Calculated results with some random noise added

Calculations on the 0 state of the Pd interstitial in SiGe (ordered zinc-blende) with approximate HSE06 yield a diffusion barrier (in all three dimensions) of 0.44 eV. Calculations on a nearest-neighbor pair of a vacancy on the O site and Sr at a Hf site in HfZrO4 (Pc) (an ordered alloy) with approximate HSE06 yield a binding energy (positive if they attract) (Sr_Hf(-2) + v_O(+1) → Sr_Hf–v_O(-1)) of 1.41 eV. With approximate HSE06, we obtain for the Ca_Cd-V_Cd pair in the -2 charge state in CdTe (zinc-blende) a kinetic barrier to long-range diffusion (in all three dimensions) of 1.2 eV. With approximate HSE06, we obtain for a sulfur atom occupying a nitrogen site paired with the boron vacancy in BN (F-43m) (remark: S_N–v_B(0) has rearranged away from the named sites) a defect-pair binding energy for S_N(+1) + v_B(-1) → S_N–v_B(0) of 3.72 eV. Calculations on interstitially diffusing Ta in charge state +2 in wurtzite AlN (unpaired electrons: 1) with approximate r2SCAN yield a diffusion barrier (within the (0 0 1) plane) of 1.01 eV. Calculations on a defect pair of an interstitial F atom and a vanadium dopant on a Si site in 4H-SiC with approximate hybrid DFT (HSE06) yield a (2+/+) level relative to the valence band maximum of 0.67 eV. With approximate r2SCAN, we obtain for S_Se with a neighbouring V_Se in charge state 0 in WSe2 (bulk 2H) an activation energy for migration (within the (0 0 1) plane) of 2.98 eV. Calculations on substitutional silicon on the germanium sublattice paired with a hydrogen interstitial in rutile GeO2 with approximate HSE06 yield a charge-conserving binding energy for Si_Ge(0) + H_i(+1) → Si_Ge–H_i(+1) of -0.14 eV. With approximate HSE06, we obtain for C on O's site next to C on O's site in β-Ga2O3 (remark: the host may rearrange around C_O(+2)) a binding energy of the complex formed via C_O(0) + C_O(+2) → C_O–C_O(+2) of 2.99 eV. With approximate HSE06, we obtain for a complex of C occupying one O site and one Sn atom in place of a host Si atom at nearest-neighbour separation in α-quartz SiO2 (remark: C_O–Sn_Si(-2) has rearranged away from the named sites) a binding energy at E_F = the conduction band's bottom of -0.47 eV. Calculations on the Y_Hf-Y_Hf complex in HfO2 (Pca21) with approximate HSE06 yield a pair binding energy at total charge 0 of 0.49 eV. Calculations on O in interstitial configuration in charge state -2 in YF3 (orthorhombic) with approximate r2SCAN yield an energy barrier for diffusion (excluding formation) (within the (1 0 0) plane) of 1.3 eV. Calculations on a complex of C replacing an As atom and substitutional C on the As sublattice in cubic BAs (F-43m) with approximate HSE06 yield a binding energy (positive if they attract) (C_As(-1) + C_As(-1) + 2 h⁺ → C_As–C_As(0)) of 0.13 eV. With approximate HSE06, we obtain for a complex of N at an O site and Si at an Al site in sapphire (Al2O3) a binding energy (positive if they attract) (N_O(0) + Si_Al(+1) → N_O–Si_Al(+1)) of 0.25 eV. With approximate r2SCAN, we obtain for Al-site Re with an adjacent Al vacancy in Al (fcc) (remark: The lowest form has the vacancy as far from the guest as the definition allows, so they may repel, and be kept together only by the definition) a long-range migration barrier (in all three dimensions) of 2.88 eV. With approximate r2SCAN, we obtain for migration of interstitial Fe in C (Fd-3m) (diamond-cubic, charge +1, unpaired electrons: 1) a migration barrier (in all three dimensions) of 1.32 eV. Calculations on Pd in interstitial configuration in the 0 charge state in Y2O3 (Ia-3) (bixbyite) with approximate r2SCAN yield a migration barrier (in all three dimensions) of 0.25 eV. With approximate HSE06, we obtain for interstitial O with one O atom in an interstitial position as its nearest neighbour in β-Si3N4 (remark: O_i–O_i can rearrange into a lower defect; the host may rearrange around O_i(-2)) a pair binding energy at total charge -2 of 1.85 eV. With approximate HSE06, we obtain for nitrogen on the oxygen site next to a scandium atom occupying a zirconium site in monoclinic ZrO2 (P21/c) a transition level above valence band (+1/-2) of 2.35 eV. Calculations on the interstitial As atom, q = -1 in Cu2O (cuprite) with approximate HSE06 (remark: The lowest form's or the saddle's largest moves, in the smaller cell and then in HSE06, add up to over 0.8 Å, so HSE06's value is less sure) yield a migration barrier (in all three dimensions) of 0.75 eV. With approximate HSE06, we obtain for the N_O substitutional defect paired with one Si atom in place of a host Sc atom at nearest-neighbour distance in bixbyite Sc2O3 a +5/+4 thermodynamic level (from VBM) of 1.44 eV. With approximate HSE06, we obtain for the Mn_Ga substitutional defect adjacent to the B_Ga substitutional defect in α-GaN a reaction energy gain for B_Ga(0) + Mn_Ga(0) → B_Ga–Mn_Ga(0) of 0.1 eV. With approximate HSE06, we obtain for substitutional F on the O sublattice next to N on the O site in crystalline InGaZnO4, with Ga and Zn ordered in rows a binding energy (positive if they attract) (between neutral defects) of 1.11 eV. Calculations on a Ge atom occupying an In site next to Ti substituting for In in c-In2O3 with approximate HSE06 yield a charge-neutral pair binding energy of -0.42 eV. Calculations on the 1NN complex of Ga at a site normally held by Ge with the As-on-Ge substitution in diamond-cubic Ge (Fd-3m) with approximate HSE06 yield a binding energy (positive if they attract) (Fermi level at the conduction band's bottom) of 0.39 eV. Calculations on Li_Zn–V_Zn pair carrying total charge -3 in ZnO (P63mc) (wurtzite) with approximate r2SCAN (remark: The guest and the vacancy have formal charges of one sign, so they may repel, and be kept together only by the definition) yield a migration energy (within the (0 0 1) plane) of 0.88 eV. With approximate HSE06, we obtain for the Zn-on-Ga substitution adjacent to the O-on-As substitution in zinc-blende GaAs a complex binding energy with E_F at the valence band's top of 0.89 eV. Calculations on C on Si's site next to Pt on Si's site in Si-I with approximate HSE06 yield a transition level above valence band (0/-1) of 1.22 eV. Calculations on Ni(Zn) diffusing via V(Zn) with charge -2 in ZnS (F-43m) (zinc-blende, unpaired electrons: 2) with approximate r2SCAN yield an energy barrier for diffusion (excluding formation) (in all three dimensions) of 1.63 eV. With approximate HSE06, we obtain for mobile interstitial Hf, q = +4 in ZrSiO4 (I41/amd) (zircon-type) a long-range migration barrier (along [0 0 1]) of 1.19 eV. Calculations on a nearest-neighbor pair of a vacant O site and F at an O site in romarchite (SnO) with approximate HSE06 yield a binding energy of the complex formed via F_O(+1) + v_O(0) → F_O–v_O(+1) of 0.3 eV. Calculations on a complex of Mg on the Al site and a H_i interstitial in rhombohedral LaAlO3 (R-3c) with approximate HSE06 yield a binding energy (positive if they attract) (Mg_Al(+1) + H_i(+1) → Mg_Al–H_i(+2)) of 0.06 eV.